Compound	Space group	Method	Average electron effective mass [m0]
Li4AlIr3F24	F-43m	ML-r2SCAN	19.3
AlSb	P32	ML-r2SCAN+rVV10	0.38
Y₂MgCrO₆ (yttrium magnesium chromium oxide)	P-1	ML-r2SCAN+U	5.0
MgSiAsP	Cc	ML-r2SCAN	0.35
ZnMg₂P₂ (zinc magnesium phosphide)	P-3m1	ML-r2SCAN	0.30
TlCa₂CeBr₈ (thallium calcium cerium bromide)	P2/m	ML-r2SCAN+U	38
Cs₅Br₄F	P6₃/mmc	ML-r2SCAN+rVV10	0.41
K₈NaAg₃Br₁₂ (potassium sodium silver bromide)	Pmna	ML-r2SCAN+rVV10	0.43
Cs₃Ti₂Br₉ (cesium titanium bromide)	P6₃/mmc	ML-r2SCAN+rVV10	9.3
C₂₀H₈F₁₂N₂O₈Al₂	P-1	ML-r2SCAN+rVV10	7.7
Sr₃CaSb₂S	Immm	ML-r2SCAN+rVV10	0.34
Ba6Ti5O16	Cmce	ML-r2SCAN+U	3.1